# Properties predicted by machine learning for materials that may not exist (not calculations)

Calculations on Cr incorporated on the Te sublattice in antimony(III) telluride [R3̄m] with ML-DD-RSH-CAM (remark: further charges may be stable) yield a transition level above valence band (+1/0) of 0.0 eV.
Calculations on La on Ag's site in AgCuCdSiSe4 [I-4] with ML-r2SCAN+rVV10 with HSE06 band edges (remark: further charges may be stable) yield a transition level above valence band (+1/0) of 1.3 eV.
Calculations on F on S's site in InSiS3 [C2/m] with ML-r2SCAN+rVV10 with HSE06 band edges (remark: further charges may be stable) yield a transition level above valence band (+1/0) of 1.7 eV.
With ML-r2SCAN with HSE06 band edges, we obtain for N vacancy in CaCN2 [R-3m] (remark: further charges may be stable) a transition level above valence band (+1/0) of 3.9 eV.
With ML-hybrid DFT (HSE06), we obtain for Mg incorporated on the Cu sublattice in Cu₂CdSiSe₂S₂ [C2] (remark: further charges may be stable) a transition level above valence band (+1/0) of 1.9 eV.
With ML-hybrid DFT (HSE06), we obtain for Ce on Ga's site in Ga2AlN3 [Imm2] (remark: further charges may be stable) a transition level above valence band (+1/0) of 2.4 eV.
With ML-hybrid DFT (HSE06), we obtain for the S vacancy in YMgCrS₄ [Imma] (remark: further charges may be stable) a transition level above valence band (+1/0) of 1.9 eV.
With ML-r2SCAN with HSE06 band edges, we obtain for antisite Be on the Ag sublattice in Ag₂BeGeS₄ [Pc] (remark: further charges may be stable) a transition level above valence band (+1/0) of 2.2 eV.
With ML-r2SCAN with HSE06 band edges, we obtain for vanadium incorporated on the Tm sublattice in NdTmSnPtS₄ [P2₁/m] (remark: further charges may be stable; 4f levels left out) a transition level above valence band (+1/0) of 0.0 eV.
With ML-DD-RSH-CAM, we obtain for O incorporated on the S sublattice in CsAg₅S₃ [P4₂/mnm] (remark: further charges may be stable) a transition level above valence band (+1/0) of 0.3 eV.
With ML-hybrid DFT (HSE06), we obtain for Ni incorporated on the Si sublattice in silicon diselenide [P2₁/c] (remark: further charges may be stable) a transition level above valence band (+1/0) of 0.1 eV.
Calculations on P on Si's site in Ga4SiO8 [C2/m] with ML-DD-RSH-CAM (remark: further charges may be stable) yield a transition level above valence band (+1/0) of 5.4 eV.
With ML-r2SCAN with HSE06 band edges, we obtain for P incorporated on the O sublattice in CaTiTeO₆ [P312] (remark: further charges may be stable) a transition level above valence band (+1/0) of 3.1 eV.
With ML-DD-RSH-CAM, we obtain for Ge on Zn's site in BaZnGeS4 [Fdd2] (remark: further charges may be stable) a transition level above valence band (+1/0) of 2.0 eV.
Calculations on Hf incorporated on the Sc sublattice in scandia [R3̄c] with ML-PBE0 (remark: further charges may be stable) yield a transition level above valence band (+1/0) of 5.9 eV.
Calculations on the Rh vacancy in Cu₂RhO₂(AsO₄) [P1̄] with ML-r2SCAN with HSE06 band edges (remark: further charges may be stable) yield a transition level above valence band (+1/0) of 0.4 eV.